Machine-learning estimates, not calculations

At the surrogate HSE06 level, a Hf–Nb defect pair (Hf_Al–Nb_Al) in wurtzite AlN (P6_3mc, No. 186) shows a pair binding energy for (Hf_Al–Nb_Al)′ from Hf_Al× + Nb_Al′ (isolated defects minus complex) of 1.55 eV. At the estimated r²SCAN level, diffusion of the Zr_Ga-V_Ga complex in zinc-blende GaP (doubly negative) shows a migration barrier of 2.15 eV. According to surrogate HSE06, interstitial Co next to interstitial K in monoclinic ZrO2 (P21/c) has a pair binding energy for Fermi energy at mid-gap (isolated defects minus complex) of -0.1 eV. According to estimated HSE06, an Ag–Sn defect pair (Ag_Si–Sn_Si) in β-Si3N4 (P6_3/m, No. 176) (remark: shallow levels aren't counted) has an E_CBM - E(0/1-) of 4.84 eV. According to ML-HSE06, a Ba–vacancy defect pair (Ba_Hf–V_Hf) in monoclinic HfO2 has a pair binding energy for (Ba_Hf–V_Hf)′′′′ from Ba_Hf′′ + V_Hf′′ (isolated defects minus complex) of 1.51 eV. At the surrogate HSE06 level, a Lu–P defect pair (Lu_Sc–P_O) in cubic Sc2O3 (Ia-3, No. 206) shows a pair binding energy for (Lu_Sc–P_O)••••••• from Lu_Sc× + P_O••••••• (isolated defects minus complex) of 0.02 eV. According to surrogate HSE06, a P–P defect pair (P_Se–P_Se) in 2H-WSe2 (P6_3/mmc, No. 194) has a pair binding energy for (P_Se–P_Se)′ from P_Se′ + P_Se× (isolated defects minus complex) of 0.13 eV. At the ML-predicted HSE06 level, a Cd–Mg defect pair (Cd_Al–Mg_Al) in alpha-Al2O3 shows a pair binding energy for (Cd_Al–Mg_Al)′ from Cd_Al× + Mg_Al′ (isolated defects minus complex) of 0.22 eV.